Surrogate-model predictions

Formula, Symmetry, Case, Functional, Result
monoclinic ZrO2, P21/c, Fe_Zr-Cl_i pair, ML-estimated HSE06, charge-conserving binding energy for Fe_Zr(0) + Cl_i(+1) → Fe_Zr–Cl_i(+1) 0.78 eV
sapphire (Al2O3), -, interstitial N directly beside an extra H atom between lattice sites, estimated HSE06, binding energy associated with H_i(+1) + N_i(+3) → H_i–N_i(+4) -0.66 eV
monoclinic HfO2, P21/c, Al occupying one Hf site immediately neighbouring the Cu interstitial, estimated HSE06, binding energy (positive if they attract) (Al_Hf(0) + Cu_i(+2) → Al_Hf–Cu_i(+2)) 1.5 eV
3C-SiC, -, first-neighbour pair formed by the P-on-Si substitution and one Zr atom in place of a host Si atom, estimated HSE06, binding energy of the +1 complex 0.06 eV
wurtzite GaN, -, interstitial Ga next to interstitial Na, ML-estimated HSE06, reaction energy gain for Ga_i(+1) + Na_i(+1) + 2 e⁻ → Ga_i–Na_i(0) 0.32 eV
β-Si3N4, -, Al on Si's site next to interstitial Mn, ML-HSE06, binding energy evaluated at mid-gap 0.89 eV
diamond cubic Si, Fd-3m, N-on-Si substitution paired with an extra Fe atom between lattice sites at nearest-neighbour distance, ML-estimated HSE06, neutral complex dissociation energy 1.31 eV
w-aluminum nitride, -, interstitial vanadium neighboring an aluminum monovacancy, surrogate HSE, E_bind (positive if bound) for V_Al (q = -2) + vanadium_i (q = +1) ⇌ (V_Al-vanadium_i) (q = -1) 4.86 eV
"crystalline InGaZnO4, with Ga and Zn ordered in rows", -, single Ti atom replacing Zn and a single In vacancy on neighbouring sites, estimated HSE06, association energy for Ti_Zn(+2) + v_In(0) → Ti_Zn–v_In(+2) 0.22 eV
HfZrO4, Pc, "Sc on Hf's site next to interstitial Cu, an ordered alloy", ML-predicted HSE06, "energy lowering upon pairing, Sc_Hf(-1) + Cu_i(+1) → Sc_Hf–Cu_i(0) 0.43 eV"
β-Ga2O3, C2/m, one Nb atom in place of a host Ga atom immediately neighbouring Fe occupying one Ga site, surrogate HSE06, pair binding energy at total charge 0 0.37 eV
α-quartz SiO2, -, B on Si's site next to interstitial Cu, estimated HSE06, binding energy with pair and constituents neutral 6.24 eV
wurtzite ZnO, P63mc, nearest-neighbour configuration of an extra Li atom between lattice sites and interstitial Li, estimated HSE06, binding energy when E_F lies at the valence band's top -0.32 eV